C1 Mg1 N1 Tc1 in R3m, Tc on the N site | ML-DD-RSH-CAM (remark: further charges may be stable) | ε(0/1−) − Ev 0.67 eV
In1 P1 in P6_3mc, Ge on the P site | ML-r²SCAN+rVV10 with HSE06 band edges (remark: further charges may be stable) | ε(0/1−) − Ev 0.20 eV
Ba4 O10 Pt1 Ti2 in Cmce, La on the Ba site | ML-r²SCAN with HSE06 band edges (remark: further charges may be stable) | ε(0/1−) − Ev 3.09 eV
Cs2 Cu2 In2 Te5 in I-4, Sb on the Te site | ML-DD-RSH-CAM (remark: further charges may be stable) | ε(0/1−) − Ev 0.87 eV
C1 Si1 in F-43m, Al on the Si site | ML-r²SCAN with HSE06 band edges (remark: further charges may be stable) | ε(0/1−) − Ev 0.22 eV
O4 Si1 Sr2 in I4/mmm, Co on the Si site | ML-r²SCAN with HSE06 band edges (remark: further charges may be stable) | ε(0/1−) − Ev 1.67 eV
Ba4Ca2In2GaTe6As3 in C2, Se on As's site | ML-r²SCAN with HSE06 band edges (remark: further charges may be stable) | ε(0/1−) − Ev 1.39 eV
AgCuCdSiS4 in I-4, Ag vacancy | ML-r²SCAN with HSE06 band edges (remark: further charges may be stable) | ε(0/1−) − Ev 0.11 eV
Sb2 Se1 Te2 in R-3m, N on the Te site | ML-DFT-HSE06 (remark: further charges may be stable) | ε(0/1−) − Ev 0.00 eV
Bi2 O3 in P2_1/c, N on the O site | ML-r²SCAN with HSE06 band edges (remark: further charges may be stable) | ε(0/1−) − Ev 0.92 eV
Si3N4 in P31c, C on N's site | ML-r²SCAN with HSE06 band edges (remark: further charges may be stable) | ε(0/1−) − Ev 2.63 eV
As3 N5 in C2/c, N interstitial | ML-r²SCAN with HSE06 band edges (remark: further charges may be stable) | ε(0/1−) − Ev 1.79 eV
Ca1 Sb2 Zn2 in P-3m1, Ni on the Sb site | ML-r²SCAN+rVV10 with HSE06 band edges (remark: further charges may be stable) | ε(0/1−) − Ev 0.06 eV
Ba1 Te2 in I4/mcm, Sn on the Te site | ML-DD-RSH-CAM (remark: further charges may be stable) | ε(0/1−) − Ev 0.74 eV
BaGa4O7 in Pmn21, Cs on Ba's site | ML-DD-RSH-CAM (remark: further charges may be stable) | ε(0/1−) − Ev 2.33 eV
B1 Bi1 O12 S3 in C2/c, O interstitial | ML-DD-RSH-CAM (remark: further charges may be stable) | ε(0/1−) − Ev 4.48 eV
Ba3 O7 Zr2 in I4/mmm, Mo on the Zr site | ML-r²SCAN with HSE06 band edges (remark: further charges may be stable) | ε(0/1−) − Ev 4.00 eV
Ga3 Mo4 S24 V8 in P1, vanadium on the Ga site | ML-DFT-HSE06 (remark: further charges may be stable) | ε(0/1−) − Ev 0.89 eV
O15 Pd5 Sr6 in C2, H at an interstitial site | ML-r²SCAN with HSE06 band edges (remark: further charges may be stable) | ε(0/1−) − Ev 1.99 eV
Nd2Cd6RuS11 in Cm, S vacancy | ML-r²SCAN with HSE06 band edges (remark: further charges may be stable; 4f levels left out) | ε(0/1−) − Ev 1.15 eV
In2 S4 Sr1 in Fddd, Li on the Sr site | ML-r²SCAN+rVV10 with HSE06 band edges (remark: further charges may be stable) | ε(0/1−) − Ev 0.68 eV
Ga5Sb2AsP2 in P1, P on Ga's site | ML-r²SCAN with HSE06 band edges (remark: further charges may be stable) | ε(0/1−) − Ev 1.28 eV
O3 Si1 Sr1 in P-1, N on the O site | ML-r²SCAN with HSE06 band edges (remark: further charges may be stable) | ε(0/1−) − Ev 2.52 eV
Na1 O2 Sm1 in Cc, N on the O site | ML-r²SCAN with HSE06 band edges (remark: further charges may be stable; 4f levels left out) | ε(0/1−) − Ev 2.36 eV
Rb2 S2 in P-62m, Bi on the S site | ML-DD-RSH-CAM (remark: further charges may be stable) | ε(0/1−) − Ev 3.08 eV
La1 O1 P1 Zn1 in P4/nmm, Si on the P site | ML-r²SCAN with HSE06 band edges (remark: further charges may be stable) | ε(0/1−) − Ev 0.48 eV
O3 Sc1 Y1 in P6_3cm, Zn on the Sc site | ML-DD-RSH-CAM (remark: further charges may be stable) | ε(0/1−) − Ev 2.01 eV
Nb1 S3 in P2_1/c, Br on the S site | ML-DFT-HSE06 (remark: further charges may be stable) | ε(0/1−) − Ev 0.66 eV
Mo1 O1 S1 in P6_3mc, S on the Mo site | ML-DFT-HSE06 (remark: further charges may be stable) | ε(0/1−) − Ev 0.86 eV
AgCd2AlTe4 in I-42m, In on Cd's site | ML-r²SCAN+rVV10 with HSE06 band edges (remark: further charges may be stable) | ε(0/1−) − Ev 1.68 eV
Ag3 P1 Se4 in Pmn2_1, N on the Se site | ML-DFT-HSE06 (remark: further charges may be stable) | ε(0/1−) − Ev 0.12 eV